# Learned estimates of DFT results for real and hypothetical materials (not calculations)

With ML-r²SCAN+rVV10, we obtain for triclinic InTbSiO5 (P-1, no. 2) a conduction-band effective mass of 0.44 mₑ.

Calculations on ZrGaAl (Pnma) with ML-r²SCAN yield a predicted Eg of 0.00 eV.

With ML-r²SCAN, we obtain for NbO on GaP(001) an energy per unit interface area of -0.25 J m-2.

With ML-GGA-PBEsol, we obtain for MoFe4 (I4/m) an intrinsic resistivity at 300 K of 20.8 μΩ-cm.

Calculations on tetragonal In3ZnCa2 (P-4m2, no. 115) with ML-r²SCAN yield a shear modulus of 26.6 GPa.

Calculations on tetragonal Ir8Sn15Zn12Sr2 (I4/mmm, no. 139) with ML-r²SCAN yield a predicted Eg of 0.00 eV.

Calculations on the In0.8125Ga0.1875P/Hg0.1875Cd0.1875Mg0.625S0.9375Te0.0625 heterojunction, coherently strained to (001)-oriented InAs with ML-HSE06 + spin-orbit coupling (remark: this method failed a lab check) yield a CBO (Hg0.1875Cd0.1875Mg0.625S0.9375Te0.0625 − In0.8125Ga0.1875P) of 0.23 eV.

Calculations on orthorhombic Ta5B6(010) on top of orthorhombic BaCu2S2(001) with ML-r²SCAN+rVV10 (remark: this method failed a lab check) yield a work of separation of 2.80 J m-2.

Calculations on monoclinic Be3Ti3B12As3P5 (P21/m, no. 11) with ML-r²SCAN yield a predicted Eg of 0.00 eV.

Calculations on monoclinic SrCaC2O6 (C2/c, no. 15) with ML-r²SCAN yield a mh* of 3.2 mₑ.

With ML-r²SCAN, we obtain for orthorhombic AuMo2Cu5Zn6Ta2 (Cmmm, no. 65) a bulk modulus B0 of 166 GPa.

Calculations on monoclinic Tl5O2 (C2/m, no. 12) with ML-r²SCAN+rVV10 yield a predicted Eg of 0.00 eV.

Calculations on cubic Ta3HfC4 (Pm-3m, no. 221) with ML-PBEsol + spin-orbit coupling yield an intrinsic resistivity at 300 K of 16.4 μΩ-cm.

Calculations on bilayer TaS with ML-r²SCAN+rVV10 (remark: this method failed a lab check) yield a work of separation of 0.539 J m-2.

With ML-r²SCAN+rVV10, we obtain for amorphous Hf94K6 oxide (remark: a learned potential made the glass) a mass density of 9.18 g/cc.

With ML-r²SCAN+U, we obtain for monoclinic Ni9Co10Ra5O36F3 (P21, no. 4) a conduction-band effective mass of 7.7 mₑ.